Approximate values: calculated results with some random noise added.

Density functional theory with approximate HSE06 puts the transfer energy from bulk Si to bulk Ge for interstitial sodium at the interface of germanium grown on (001)-oriented silicon (incorporated dose: 1.69x10^14 at/cm2) at about -0.26 eV.
Going by approximate HSE06, the dopant energy in bulk In0.5Ga0.5As relative to bulk InP for Se replacing As or P at the interface of In0.5Ga0.5As grown on InP(001) (incorporated dose: 1.43x10^14 at/cm2) should be about -0.04 eV.
The entry for Cu_i at the InAs/GaSb(001) heterointerface (incorporated dose: 1.33x10^14 at/cm2) records the approximate HSE06 dopant energy in bulk InAs relative to bulk GaSb as about -0.09 eV.
Checked the approximate r2SCAN dopant energy in bulk In0.25Ga0.75As relative to bulk GaAs for Al replacing Ga or In at the interface of In0.25Ga0.75As grown on GaAs(001) (incorporated dose: 1.56x10^14 at/cm2) and got -0.02 eV.
Within approximate r2SCAN, the dopant energy in bulk AlN relative to bulk GaN for Mg replacing Al or Ga at the interface of AlN grown on GaN(0001) (incorporated dose: 2.85x10^14 at/cm2) comes to about 0.33 eV.
For the dopant energy in bulk In0.5Al0.5As relative to bulk In0.5Ga0.5As of the In0.5Al0.5As/In0.5Ga0.5As(001) heterojunction with an interfacial Te_As defect (incorporated dose: 1.44x10^14 at/cm2), approximate r2SCAN yields about 0.32 eV.
With the approximate r2SCAN functional, the dopant energy in bulk In0.25Ga0.75N relative to bulk GaN for Cu_i at the In0.25Ga0.75N/GaN(0001) heterointerface (incorporated dose: 2.85x10^14 at/cm2) works out to -0.4 eV.
In this work, the dopant energy in bulk In0.5Ga0.5As relative to bulk InP for Te in place of As or P at the interface of In0.5Ga0.5As on InP(001) (1.43×10¹⁴ per cm²) at the approximate r2SCAN level is about -0.25 eV.
With exchange and correlation described by approximate r2SCAN, the transfer energy from bulk Si to bulk Ge for Ge on (110) Si with Mg substitution for either Ge or Si at the interface (incorporated dose: 1.59x10^14 at/cm2) is about -1.10 eV.
According to approximate HSE06, the ΔE for impurity transfer (bulk Si → bulk Si0.5Ge0.5) for the Si0.5Ge0.5/Si(110) heterostructure with an interfacial Ge or Si atom replaced by As (incorporated dose: 1.19x10^14 at/cm2) (remark: the alloy is an ordered stand-in) equals about 0.02 eV.
Density functional theory with approximate r2SCAN puts the dopant energy in bulk Al0.25Ga0.75N relative to bulk GaN for Se in place of N at the interface of Al0.25Ga0.75N on GaN(0001) (2.85×10¹⁴ per cm²) at about 0.30 eV.
